# Properties predicted by machine learning for materials that may not exist

Task: estimate the ML-r2SCAN result for a film of NbZr on a-ZrO2, with 2 O/nm² at the interface (remark: a learned potential made the glass; this method failed a lab check).
Answer: effective work function 3.69 eV

Q: What does ML-r2SCAN give for a film of V3Hf on a-ZrO2 (remark: a learned potential made the glass; this method failed a lab check)?
A: The effective work function is 3.79 eV.

Task: estimate the ML-r2SCAN result for crystalline Ti3TaN4 on amorphous HfO2 (remark: a learned potential made the glass; this method failed a lab check).
Answer: effective work function 3.65 eV

Q: What does ML-r2SCAN give for a film of largely disordered AlHf on a-HfO2 (remark: a learned potential made the glass; this method failed a lab check)?
A: The effective work function is 3.60 eV.